Calculated results with some random noise added

crystal	space group	case	theory	pair binding energy ((Sc_Hf–W_Hf)²⁺ from Sc_Hf⁰ + W_Hf²⁺, > 0 is attractive) [eV]
monoclinic HfO2	P2_1/c, monoclinic	Sc_Hf-W_Hf	approximate HSE06 hybrid DFT	0.09